Machine-learning estimates for materials that may not exist (not simulated directly).

We ran ML-r²SCAN on the Zn/AlN(000-1) metal-semiconductor junction and found that its interfacial energy γ is 1.64 J m-2.
We ran ML-r2SCAN+rVV10 on ZrNCl monolayer/Ti(0001) and found that its unrelaxed work of separation W_sep is 1.57 J m-2.
When orthorhombic Ni2HgSn (space group #43) is calculated with ML-r2SCAN, quasi-harmonic to first order, the mean linear thermal expansion coefficient at 300 K from r2SCAN is 18.7 ×10⁻⁶ K⁻¹.
We ran ML-r2SCAN+rVV10 on monoclinic Ba2GdCu5S6 (space group #12) (remark: without LO-TO splitting) and found that its maximum zone-center phonon frequency (no LO-TO splitting) is 358 cm⁻¹.